Estimated by a model fitted to DFT

{"compound": "face-centered cubic Rh (100)/rhombohedral NiS (11-20) interface", "method": "ML-estimated r²SCAN+rVV10", "separation work [J/m2]": 3}
{"compound": "fcc Cu (111)/half-Heusler DyNiSb (100) interface", "method": "ML-estimated r²SCAN+rVV10", "remark": "this method failed a lab check: work of separation", "separation work [J/m2]": 2.3}
{"compound": "cubic Nb3Ge (110)/1:2 ordered perovskite Ba3MgNb2O9 (11-20) interface", "method": "ML-estimated r²SCAN+rVV10", "remark": "this method failed a lab check: work of separation", "separation work [J/m2]": 2}
{"compound": "B1 NaI (110)/trigonal Li2ZrF6 (10-10) interface", "method": "ML-estimated r²SCAN+rVV10", "separation work [J/m2]": 0.2}